Estimates, from a fitted model

For each compound: ML-estimated ΔH_f [eV/atom]; ML-estimated volume per atom [Å³]; ML-estimated Debye temperature [K]
Ca3Eu5Y3Al2O18 | -3.58 13.00 456
SrFe$_{2}$Se$_{4}$O$_{16}$ | -1.28 13.87 357
Ga(LiO)$_{3}$ | -2.27 9.64 628
CaH$_{4}$I$_{2}$O$_{2}$ (Pbcn) | -1.34 18.30 185
PtTaS | -0.72 16.34 254
InTe$_{2}$ (P-62c) | -0.30 32.7 156
NiSiO$_{3}$ | -2.38 10.12 663
Ca$_{4}$Pb$_{3}$ | -0.61 31.2 187
Yb$_{2}$Pd (P6$_{3}$/mmc) | -0.63 26.8 150
Cs$_{4}$TcMo$_{2}$Cl$_{16}$ | -1.57 29.5 141
LaIr | -0.65 23.4 165
NaZrAlH2O5 | -2.65 10.45 569
OBr$_{2}$ | -0.01 25.0 137
Sn$_{3}$Ni$_{2}$ | -0.25 18.23 283
TiSnS3 | -1.08 21.6 248
Cu9S17 | -0.19 16.23 382
Ce(Ga$_{2}$Fe)$_{4}$ | -0.33 15.39 344
LiBr0.2I0.8 | -1.48 26.2 203
K$_{2}$Al$_{5}$ | -0.08 25.9 349
Ta$_{4}$Mn$_{8}$MoO$_{21}$ | -2.50 11.71 422
Ge2SiO4 | -2.10 14.61 380
Cu$_{3}$Mn | 0.00 12.66 337
TaInCo$_{2}$ (Fm-3m) | -0.20 14.35 339
Bi$_{1.92}$Ru$_{1.2}$Ir$_{0.8}$O$_{6.88}$ | -1.16 12.46 358
Rb3BrO | -1.52 32.2 170
La0.05Sm0.95FeO2.985 | -2.84 11.71 481
Ag$_{2}$Cl$_{6}$Hf | -1.49 24.7 134
FeRh$_{8}$ | -0.03 13.68 446
Li$_{6}$MoAs$_{4}$ | -0.61 18.02 297
Al3Hg6Se4Br13 | -0.83 31.0 116
AuNi$_{4}$ | 0.00 12.10 341
Ta$_{6}$I$_{11}$ (Pccn) | -0.46 33.1 118